compound & space group & theory & result \\
\hline
SrPdGe2Si & I4mm & ML-r2SCAN meta-GGA & bulk modulus 84 GPa \\
MnSbO$_{4}$ & Pnc2 & ML-HSE06 hybrid DFT & predicted band gap 1.97 eV \\
GeIn4Ga & I41/amd & ML-r2SCAN meta-GGA & plasma frequency 6.26 eV \\
NaBiTeS & R3m & ML-r2SCAN+rVV10 & hole mass 1.00 m_e \\